Machine-learning estimates, not calculations

Q: What does ML-predicted HSE06 give for the nearest-neighbour configuration of the H interstitial and the Be_i defect in monoclinic HfO2?
A: The neutral-state association energy is 2.22 eV.

Task: estimate the ML-predicted HSE06 result for Al on Si's site next to interstitial Cl in 4H-SiC.
Answer: binding energy (Fermi level at the valence band's top) 0.82 eV